Machine-learning estimates, not calculations

K(110) on Al2O3(100) (β-gallia structure); ML-estimated r²SCAN+rVV10 (remark: this method failed a lab check: a work of adhesion's change between two substrates); work of interfacial separation per unit area 0.42 J/m2